Machine-learning estimates for known or invented materials (not simulated directly):

Within ML-r²SCAN+rVV10, a (001)-oriented monoclinic Se1 Te3 W2 surface (space group P2₁) is found to have a surface energy per unit area of 0.17 J m⁻².
The (011) surface of Cu5Rh6Si (space group Immm) was studied in ML-DFT-r2SCAN, where its surface energy per unit area equals 2.09 J m⁻².
Within ML-DFT-r2SCAN, the (101) surface of ThWSn2 (space group Pnma) is found to have a surface energy per unit area of 0.88 J m⁻².
Within ML-DFT-r2SCAN, a (221)-oriented tetragonal Hf3 O8 Ti1 surface (space group P4/nbm) is found to have a surface energy per unit area of 1.35 J m⁻².